# Approximate values from a learned model (not first-principles results)

Q: What does ML-r²SCAN give for a $\mathrm{Va_{O}}^{0}$ center in tetragonal MgAu$_2$O$_4$ (I4$_1$/amd) (oxygen-rich environment)?
A: The defect formation enthalpy ΔH$_f$ is 2.20 eV.

Q: What does ML-r2SCAN+rVV10 give for monoclinic TlBaAsS$_4$ (Cc)?
A: The hole effective mass is 1.49 m_0.

Task: estimate the ML-r2SCAN+rVV10 result for a (110)-oriented surface of tetragonal MoOF$_4$ (molybdenum oxytetrafluoride) (I4).
Answer: VBM depth below vacuum 10.27 eV

Task: estimate the ML-r2SCAN on a learned potential's paths result for vacancy-mediated Na self-diffusion in bcc sodium (path: the easiest).
Answer: barrier height for migration 0.02 eV

Q: What does ML-RPBE give for tetragonal ZrZnSi (001) (P4/nmm)?
A: The O adsorption energy (RPBE) is -0.26 eV.

Q: What does ML-r²SCAN give for the a-SiO$_2$/a-HfO$_2$ interface with La–Tl oxide interlayer (cation ratio 50:50) (remark: a learned potential made the glass; this method failed a lab check; the HfO2 is largely crystalline)?
A: The V$_{th}$ shift is -0.916 V.

Q: What does ML-r2SCAN+rVV10 give for CsBeSb (I4/mmm) (at 300 K)?
A: The κ$_L$ (isotopically pure) is 2.67 W/(m·K).

Q: What does ML-r2SCAN+rVV10 give for double-layer V$_2$PdSe$_6$ (remark: this method failed a lab check)?
A: The work of separation W$_{sep}$ is 0.378 J/m².

Task: estimate the ML-r2SCAN+rVV10 with HSE06 band edges result for cubic SnTe (111) on rhombohedral Ba$_2$PCl (10-14).
Answer: VBM of SnTe relative to Ba$_2$PCl 0.90 eV

Q: What does an ML model of a dielectric-dependent hybrid with spin–orbit coupling give for SrSnO$_3$/SrSn$_{0.75}$Ti$_{0.25}$O$_3$ on a (001) KTaO$_3$ substrate (remark: this method failed a lab check)?
A: The CBM of SrSn$_{0.75}$Ti$_{0.25}$O$_3$ relative to SrSnO$_3$ is 1.03 eV.

Task: estimate the ML-r²SCAN result for monoclinic Cu$_3$Ga$_2$VO$_6$ (C2/m) (temperature: 300).
Answer: direction-averaged phonon thermal conductivity of the isotopically pure crystal at 300 K from the Boltzmann transport equation with r2SCAN 22.6 W/(m·K)

Q: What does an ML model of the study of adsorption in HSE06 (starting from r2SCAN's structures) give for the (010) surface of ScMgHf14C8As8 (Pm)?
A: The DFT-HSE06 adsorption energy of atomic hydrogen is -0.70 eV.